Estimates for ideal, clean interfaces

| compound | functional | work of separation per unit area [J m-2] |
|---|---|---|
| P63/mmc La(0001) on Pm-3m LuPd(100) | ML-r²SCAN+rVV10 | 2.63 |